At the ML-r2SCAN level, CsClO3 in R3m shows an effective hole mass of 4.0 m_e.

At the ML-r2SCAN+U level, rhombohedral F6 Ge1 Mn1 Rb2 in R-3 shows an effective hole mass of 2.60 m_e.

At the ML-r2SCAN+U level, tetragonal Mn1 O6 V2 Zr1 in P4_1 shows an effective hole mass of 12.2 m_e.

According to ML-r2SCAN+rVV10, triclinic Ba2 Sc2 Se5 in P-1 has an effective hole mass of 0.80 m_e.